A machine-learned model estimated all of the following values to approximate the stated functional; they are not calculations or measurements. Some random noise has been added.

ML-estimated DFT-r2SCAN | the LaGa2/Si(110) heterointerface hosting one scandium atom in an interstitial position (remark: an idealized interface) | segregation energy | -1.7 eV
The ML-estimated DFT-HSE06 number for the binding energy (neutral pair from neutral constituents, isolated defects minus complex) of substitutional N on the O site neighboring substitutional F on the O site in A-La₂O₃ is 3.4 eV.
Result for an interface between amorphous PrYO3 and Ge(001) containing tellurium on the Ge sublattice (remark: an idealized interface; a learned potential made the glass), ML-estimated DFT-r2SCAN level, bulk-to-interface transfer energy (dopant energy at the best interface site minus that in the semiconductor): -3.3 eV.
Property: relaxed separation work; system: an overlayer of W(110) on rock salt-structured ZrC(110) with sulfur at an areal density of 8.0 nm^-2 at the buried interface (remark: not checked against measurements); ML-estimated DFT-r2SCAN value: about 1.50 J m-2.
The binding energy (neutral defects, positive if bound) obtained with ML-estimated DFT-HSE06 for H on Ge's site next to interstitial S in zinc-blende SiGe (F-43m, an ordered alloy) is 3.4 eV.
The ML-estimated r²SCAN+rVV10 prediction for the relaxed work of separation (impurity left on the energetically preferred surface) of In(101)/TiSi-ended Mn5Si3-structured Ti5Si3(10-11) with boron impurities at 3.3e14 cm⁻² between film and substrate (remark: this method has passed no lab check, and failed one on pairs that react) is 1.75 J m-2.
For a system consisting of Bi(0001) on ζ-Fe2N-structured Mo2C(111) with 2.7e14 titanium atoms per square centimetre trapped beneath the film (remark: not checked against measurements), the ML-estimated DFT-r2SCAN relaxed separation energy per unit area is 1.78 J m-2.
Q: What is the ML-estimated DFT-r2SCAN segregation energy for an interstitial hydrogen atom located at the Si(001)/BaSi boundary (remark: an idealized interface)? A: -1.5 eV.
